Surrogate-model predictions

Calculations on a tetragonal Cr$_{5}$B$_{3}$(101)/tetragonal Sn(110) stack with ML-predicted r²SCAN+rVV10 yield a work of separation of 2.88 J/m².

Calculations on a fcc Pd(100)/orthorhombic Fe$_{3}$Al$_{2}$Si$_{4}$(001) stack with ML-predicted r²SCAN+rVV10 yield a work of separation of 4.84 J/m².

With ML-predicted r²SCAN+rVV10, we obtain for Tl(0001) on GeO2(0001) (quartz structure) (remark: this method failed a lab check: a work of adhesion's change between two substrates) a work of separation of 0.47 J/m².

With ML-predicted r²SCAN+rVV10, we obtain for the W(110)–CaTiO$_{3}$(001) interface (remark: this method failed a lab check: a work of adhesion's change between two substrates) a work of separation of 1.9 J/m².